ML estimates for materials that may not exist (not calculations)

Q: What does ML-G0W0 with spin-orbit coupling give for MgZn2P3Se9 in P1?
A: The estimated energy band gap is 2.88 eV.

Task: estimate the ML-HSE06 result for Y$_3$Ca$_2$Te$_4$Cl$_2$ in P$\bar{3}$m1.
Answer: estimated energy band gap 0.00 eV

Q: What does ML-HSE06 give for TiGeO4 in P21/c?
A: The estimated energy band gap is 3.19 eV.

Task: estimate the ML-HSE06 result for MnZn2CoPb2F12 in P21/c.
Answer: estimated energy band gap 4.44 eV

Task: estimate the ML-HSE06 result for Cu$_4$Pt$_2$Co$_4$NbZr$_5$Sb$_2$ in Amm2.
Answer: estimated energy band gap 0.00 eV

Task: estimate the ML-G0W0 with spin-orbit coupling result for Ag$_4$Ga$_2$AsPO$_8$ in P$\bar{4}$2c.
Answer: estimated energy band gap 1.86 eV

Q: What does ML-HSE06 give for GaMo$_4$N$_2$Zn in P$\bar{6}$m2?
A: The estimated energy band gap is 0.00 eV.

Task: estimate the ML-HSE06 result for Ag$_{16}$SbIn$_{15}$Zr$_{24}$Se$_8$ in P1.
Answer: estimated energy band gap 0.00 eV

Q: What does ML-HSE06 give for RhIn$_2$Zn$_2$AlO$_8$ in P3m1?
A: The estimated energy band gap is 2.41 eV.

Task: estimate the ML-GW (G0W0 from r2SCAN) result for AgSi$_2$P$_3$ in Cc.
Answer: estimated energy band gap 1.07 eV

Q: What does ML-HSE06 give for KSrPbCl6 in C2?
A: The estimated energy band gap is 1.34 eV.

Q: What does ML-HSE06 give for H$_{20}$C$_{18}$N$_8$Cl$_2$O$_3$ in Cc?
A: The estimated energy band gap is 3.69 eV.

Task: estimate the ML-HSE06 result for Ca$_2$Rb$_2$CsF$_7$ in Cm.
Answer: estimated energy band gap 8.16 eV

Q: What does ML-HSE06 give for CaBaNI in R3m?
A: The estimated energy band gap is 2.65 eV.

Task: estimate the ML-HSE06 result for TlFeO(CO3) in P-62m.
Answer: estimated energy band gap 2.92 eV

Task: estimate the ML-HSE06 result for Rb2CeCu3Te5 in C2/m.
Answer: estimated energy band gap 0.04 eV

Q: What does ML-HSE06 give for Li4Ce2GeBi2Se9 in P-1?
A: The estimated energy band gap is 1.79 eV.

Task: estimate the ML-HSE06 result for rubidium carnallite (RbMgCl$_3$·6H$_2$O).
Answer: estimated energy band gap 6.60 eV

Task: estimate the ML-HSE06 result for GaNaSiSe$_3$ in Pnma.
Answer: estimated energy band gap 2.20 eV

Task: estimate the ML-HSE06 result for Nd2Ru2O7 in Amm2 (remark: 4f levels left out).
Answer: estimated energy band gap 1.13 eV

Q: What does ML-HSE06 give for InMg$_4$Sr$_5$ in P$\bar{3}$1m?
A: The estimated energy band gap is 0.00 eV.

Q: What does ML-GW (G0W0 from r2SCAN) give for Li2CdGeS4 in Pmn21?
A: The estimated energy band gap is 4.13 eV.

Q: What does ML-HSE06 give for TiCuBiO$_4$ in Aem2?
A: The estimated energy band gap is 2.29 eV.

Task: estimate the ML-HSE06 result for YGd$_3$H$_8$Cl$_4$O$_8$ in P$\bar{1}$.
Answer: estimated energy band gap 6.38 eV

Task: estimate the ML-HSE06 result for ZrCrSe$_3$ in R$\bar{3}$.
Answer: estimated energy band gap 0.00 eV

Q: What does ML-HSE06 give for As$_4$Se$_2$S$_3$ in C2/c?
A: The estimated energy band gap is 1.55 eV.

Task: estimate the ML-HSE06+D3 result for YKSe$_2$ in Fd$\bar{3}$m.
Answer: estimated energy band gap 2.72 eV

Q: What does ML-HSE06+D3 give for MoCrAsTe2 in P3m1?
A: The estimated energy band gap is 0.22 eV.

Task: estimate the ML-HSE06 result for B$_2$IrPbF$_8$ in I$\bar{4}$.
Answer: estimated energy band gap 3.35 eV

Task: estimate the ML-HSE06 result for TcClF$_3$ in P4$_2$/mnm.
Answer: estimated energy band gap 3.15 eV

Task: estimate the ML-DD-r2SCANH with spin-orbit coupling result for Ga$_8$Cs$_4$Te$_3$Se$_{15}$ in P1.
Answer: estimated energy band gap 2.77 eV

Task: estimate the ML-HSE06 result for MoZr$_2$O$_6$ in P2$_1$/c.
Answer: estimated energy band gap 1.45 eV